Estimates for ideal, clean interfaces

estimated r²SCAN+rVV10 predicts that orthorhombic Ga(100)/cubic Yb(111) has an ideal work of separation (W_sep) of 2.07 J/m^2.

estimated r²SCAN+rVV10 predicts that cubic NaBr(110)/orthorhombic BaPdS2(110) has an ideal work of separation (W_sep) of 0.29 J/m^2.

estimated r²SCAN+rVV10 gives P4/mmm NbIr(101) on P63/mmc Ti(10-11) an ideal work of separation (W_sep) of 4.6 J/m^2.

estimated r²SCAN+rVV10 gives CuPd(110) on HfO2(111) (baddeleyite structure) (remark: this method failed a lab check: a work of adhesion's change between two substrates) a separation work of 1.21 J/m^2.

estimated r²SCAN+rVV10 predicts that cubic Li(110)/tetragonal Ba2CaWO6(112) (remark: this method failed a lab check: work of separation) has an ideal work of separation (W_sep) of 1.55 J/m^2.

estimated r²SCAN+rVV10 predicts that tetragonal YSi2(001)/cubic SrTl(100) has an ideal work of separation (W_sep) of 1.9 J/m^2.

estimated r²SCAN+rVV10 gives Im-3m Mo(110) on Fm-3m Pd(111) an ideal work of separation (W_sep) of 5.1 J/m^2.

estimated r²SCAN+rVV10 predicts that cubic Na(100)/orthorhombic ScGe2(001) has an ideal work of separation (W_sep) of 1.02 J/m^2.

estimated r²SCAN+rVV10 predicts that orthorhombic W2C(111)/cubic Mo(100) has an ideal work of separation (W_sep) of 5.66 J/m^2.

estimated r²SCAN+rVV10 predicts that I4/m Nb5Te4(100) on Pnma MoGe2(101) has an ideal work of separation (W_sep) of 0.93 J/m^2.

estimated r²SCAN+rVV10 gives orthorhombic NiSi(001)/orthorhombic Cu3Al(100) an ideal work of separation (W_sep) of 2.91 J/m^2.

estimated r²SCAN+rVV10 gives orthorhombic Hf3AlN(010)/cubic Na(110) an ideal work of separation (W_sep) of 1.32 J/m^2.

estimated r²SCAN+rVV10 gives Re(0001) on HfSi2(101) (C49 structure) (remark: this method has passed no lab check, and failed one on pairs that react) a separation work of 3.72 J/m^2.

estimated r²SCAN+rVV10 predicts that tetragonal MoSi2(001)/cubic TaC(100) has an ideal work of separation (W_sep) of 3.52 J/m^2.

estimated r²SCAN+rVV10 predicts that cubic NdHg(111)/hexagonal Ti2InN(0001) has an ideal work of separation (W_sep) of 2.89 J/m^2.

estimated r²SCAN+rVV10 predicts that hexagonal Be(10-10)/tetragonal InBi(102) has an ideal work of separation (W_sep) of 1.25 J/m^2.

estimated r²SCAN+rVV10 gives tetragonal Ti5Te4(110)/hexagonal Tc(0001) an ideal work of separation (W_sep) of 2.38 J/m^2.

estimated r²SCAN+rVV10 predicts that Fd-3m C(111) on Fm-3m BaS(100) has an ideal work of separation (W_sep) of 0.86 J/m^2.

estimated r²SCAN+rVV10 predicts that cubic KI(100)/tetragonal NiSi3P4(100) has an ideal work of separation (W_sep) of 0.27 J/m^2.

estimated r²SCAN+rVV10 predicts that tetragonal CaGeN2(001)/tetragonal ZrO2(100) has an ideal work of separation (W_sep) of 2.09 J/m^2.

estimated r²SCAN+rVV10 predicts that I-42m Cu2ZnGeSe4(001) on Pm-3m SrTiO3(100) has an ideal work of separation (W_sep) of 0.89 J/m^2.

estimated r²SCAN+rVV10 gives cubic NdHg(111)/cubic Al(100) an ideal work of separation (W_sep) of 1.91 J/m^2.

estimated r²SCAN+rVV10 gives a Pb(001) coating on ZrO2(101) (tetragonal zirconia type) (remark: this method failed a lab check: a work of adhesion's change between two substrates) a separation work of 0.41 J/m^2.

estimated r²SCAN+rVV10 predicts that Fm-3m Rh(100) on Pnma SrRuO3(100) has an ideal work of separation (W_sep) of 2.46 J/m^2.

estimated r²SCAN+rVV10 predicts that P42/mnm TiO2(110) on Fm-3m Xe(100) has an ideal work of separation (W_sep) of 0.14 J/m^2.

estimated r²SCAN+rVV10 predicts that hexagonal Nb3Te4(10-10)/rhombohedral RbNdSe2(0001) (remark: this method failed a lab check: work of separation) has an ideal work of separation (W_sep) of 0.34 J/m^2.

estimated r²SCAN+rVV10 gives tetragonal InGaAs2(001) [zincblende (100)]/orthorhombic Sr2Nb2O7(010) an ideal work of separation (W_sep) of 0.62 J/m^2.

estimated r²SCAN+rVV10 gives P4/mmm BaNb7O9(001) on Cmcm FeAl6(100) an ideal work of separation (W_sep) of 1.73 J/m^2.

estimated r²SCAN+rVV10 predicts that tetragonal CdZnTe2(112) [zincblende (110)]/orthorhombic KAuO2(010) has an ideal work of separation (W_sep) of 0.26 J/m^2.

estimated r²SCAN+rVV10 predicts that Fm-3m ZrB12(100) on Fm-3m NdSe(100) has an ideal work of separation (W_sep) of 2.12 J/m^2.

estimated r²SCAN+rVV10 predicts that cubic YbIn(110)/hexagonal La(0001) has an ideal work of separation (W_sep) of 1.78 J/m^2.

estimated r²SCAN+rVV10 predicts that tetragonal VNi3(101)/cubic Mo(110) has an ideal work of separation (W_sep) of 5.24 J/m^2.